Estimated by a model fitted to DFT

Calculations on rhombohedral barium hexafluorosilicate (101̄0) on top of cubic beryllium sulfide (100) with ML-estimated r2SCAN+rVV10 yield a work of separation of 0.6 J/m2.

Calculations on R-3c Cr2O3(0001) on P-3m1 Ba5Nb4O15(0001) with ML-estimated r2SCAN+rVV10 yield a work of separation of 1.5 J/m2.

Calculations on hexagonal AuSn(101̄1) on top of cubic hafnium nitride (100) with ML-estimated r2SCAN+rVV10 yield a work of separation of 2 J/m2.

With ML-estimated r2SCAN+rVV10, we obtain for cubic boron arsenide (110) on top of cubic barium stannate (110) a work of separation of 2.2 J/m2.